{"compound": "Ag2CdGeTe3S", "space_group": "Cm", "system": "Ag vacancy, in the growth that favours it most", "method": "ML-r2SCAN+rVV10 with HSE06 band edges", "remark": "further charges may be stable", "energy of formation for net charge -1 with the electron chemical potential at the VBM [eV]": 0.51}
{"compound": "cesium cadmium chloride (CsCdCl3)", "space_group": "Pnma", "system": "substitutional Li on the Cd site (LiCd), defect formation energy minimized over growth conditions", "method": "ML-r2SCAN+rVV10 with HSE06 band edges", "remark": "further charges may be stable", "energy of formation for net charge -1 with the electron chemical potential at the VBM [eV]": 2.60}
{"compound": "zinc tin phosphide ZnSnP14", "space_group": "Pnma", "system": "substitutional C on the P site (CP), defect formation energy minimized over growth conditions", "method": "ML-r2SCAN with HSE06 band edges", "remark": "further charges may be stable", "energy of formation for net charge -1 with the electron chemical potential at the VBM [eV]": 2.79}
{"compound": "CdZnSi2As4", "space_group": "I-4", "system": "Li on Zn's site, in the growth that favours it most", "method": "ML-r2SCAN with HSE06 band edges", "remark": "further charges may be stable", "energy of formation for net charge -1 with the electron chemical potential at the VBM [eV]": 0.84}
{"compound": "SrCuSbOSe2", "space_group": "P2_1/m", "system": "substitutional Eu on the Sr site (EuSr), defect formation energy minimized over growth conditions", "method": "ML-r2SCAN with HSE06 band edges", "remark": "further charges may be stable", "energy of formation for net charge -1 with the electron chemical potential at the VBM [eV]": 1.84}
{"compound": "ordered CdGe0.5Si0.5P2", "space_group": "I-4", "system": "Cd vacancy (VCd), defect formation energy minimized over growth conditions", "method": "ML-r2SCAN with HSE06 band edges", "remark": "further charges may be stable", "energy of formation for net charge -1 with the electron chemical potential at the VBM [eV]": 2.95}
{"compound": "hafnium titanium sulfide Hf2TiS6", "space_group": "C2/m", "system": "substitutional Mg on the Ti site (MgTi), defect formation energy minimized over growth conditions", "method": "ML-r2SCAN+rVV10 with HSE06 band edges", "remark": "further charges may be stable", "energy of formation for net charge -1 with the electron chemical potential at the VBM [eV]": 1.89}
{"compound": "ordered Mg0.5Cd0.5Te", "space_group": "I-42d", "system": "Te-on-Cd antisite (TeCd), defect formation energy minimized over growth conditions", "method": "ML-r2SCAN+rVV10 with HSE06 band edges", "remark": "further charges may be stable", "energy of formation for net charge -1 with the electron chemical potential at the VBM [eV]": 3.42}
{"compound": "calcium aluminum telluride CaAl4Te7", "space_group": "Pmn2_1", "system": "H interstitial defect (H_i), defect formation energy minimized over growth conditions", "method": "ML-r2SCAN with HSE06 band edges", "remark": "further charges may be stable", "energy of formation for net charge -1 with the electron chemical potential at the VBM [eV]": 2.64}
{"compound": "1:2 ordered perovskite barium magnesium tantalate", "system": "substitutional Ni on the Ta site (NiTa), defect formation energy minimized over growth conditions", "method": "ML-r2SCAN with HSE06 band edges", "remark": "further charges may be stable", "energy of formation for net charge -1 with the electron chemical potential at the VBM [eV]": 3.29}
{"compound": "Al2Mo3O12", "space_group": "Pbcn", "system": "N on O's site, in the growth that favours it most", "method": "ML-r2SCAN with HSE06 band edges", "remark": "further charges may be stable", "energy of formation for net charge -1 with the electron chemical potential at the VBM [eV]": 6.24}
{"compound": "In2Te3Se3", "space_group": "R-3", "system": "interstitial H, in the growth that favours it most", "method": "ML-r2SCAN with HSE06 band edges", "remark": "further charges may be stable", "energy of formation for net charge -1 with the electron chemical potential at the VBM [eV]": 2.08}
{"compound": "BaGa2Si2O8", "space_group": "C2/c", "system": "substitutional K on the Ba site (KBa), defect formation energy minimized over growth conditions", "method": "ML-r2SCAN with HSE06 band edges", "remark": "further charges may be stable", "energy of formation for net charge -1 with the electron chemical potential at the VBM [eV]": 3.18}
{"compound": "Ba3MgNb2O9", "space_group": "P-3m1", "system": "Dy on Ba's site, in the growth that favours it most", "method": "ML-r2SCAN with HSE06 band edges", "remark": "further charges may be stable", "energy of formation for net charge -1 with the electron chemical potential at the VBM [eV]": 6.29}
{"compound": "Bi4V2O11", "space_group": "P-1", "system": "N on O's site, in the growth that favours it most", "method": "ML-r2SCAN with HSE06 band edges", "remark": "further charges may be stable", "energy of formation for net charge -1 with the electron chemical potential at the VBM [eV]": 4.63}
{"compound": "rubidium platinum sulfide RbPt2S3", "space_group": "R-3m", "system": "substitutional F on the S site (FS), defect formation energy minimized over growth conditions", "method": "ML-r2SCAN with HSE06 band edges", "remark": "further charges may be stable", "energy of formation for net charge -1 with the electron chemical potential at the VBM [eV]": 3.91}
{"compound": "CuBSe2", "space_group": "I-42d", "system": "substitutional F on the Se site (FSe), defect formation energy minimized over growth conditions", "method": "ML-r2SCAN with HSE06 band edges", "remark": "further charges may be stable", "energy of formation for net charge -1 with the electron chemical potential at the VBM [eV]": 3.65}
{"compound": "SrSnAs2", "space_group": "Fdd2", "system": "interstitial As, in the growth that favours it most", "method": "ML-r2SCAN with HSE06 band edges", "remark": "further charges may be stable", "energy of formation for net charge -1 with the electron chemical potential at the VBM [eV]": 1.80}
{"compound": "scandium aluminum arsenide Sc3AlAs4", "space_group": "P-43m", "system": "H interstitial defect (H_i), defect formation energy minimized over growth conditions", "method": "ML-r2SCAN+rVV10 with HSE06 band edges", "remark": "further charges may be stable", "energy of formation for net charge -1 with the electron chemical potential at the VBM [eV]": 2.23}
{"compound": "ordered Si0.5Ge0.5Te0.5SeS0.5Pb", "space_group": "Pnma", "system": "native Ge interstitial (Ge_i), defect formation energy minimized over growth conditions", "method": "ML-r2SCAN with HSE06 band edges", "remark": "further charges may be stable", "energy of formation for net charge -1 with the electron chemical potential at the VBM [eV]": 3.02}
{"compound": "ringwoodite (magnesium orthosilicate)", "system": "substitutional P on the Si site (PSi), defect formation energy minimized over growth conditions", "method": "ML-r2SCAN with HSE06 band edges", "remark": "further charges may be stable", "energy of formation for net charge -1 with the electron chemical potential at the VBM [eV]": 8.78}
{"compound": "lithium triniobate (LiNb3O8)", "space_group": "Cmcm", "system": "substitutional W on the Nb site (WNb), defect formation energy minimized over growth conditions", "method": "ML-r2SCAN with HSE06 band edges", "remark": "further charges may be stable", "energy of formation for net charge -1 with the electron chemical potential at the VBM [eV]": 4.64}
{"compound": "BiInTeS2", "space_group": "P2_1/m", "system": "substitutional Mg on the In site (MgIn), defect formation energy minimized over growth conditions", "method": "ML-r2SCAN+rVV10 with HSE06 band edges", "remark": "further charges may be stable", "energy of formation for net charge -1 with the electron chemical potential at the VBM [eV]": 1.47}
{"compound": "GaGeTe", "space_group": "R-3m", "system": "As on Te's site, in the growth that favours it most", "method": "ML-r2SCAN+rVV10 with HSE06 band edges", "remark": "further charges may be stable", "energy of formation for net charge -1 with the electron chemical potential at the VBM [eV]": 0.60}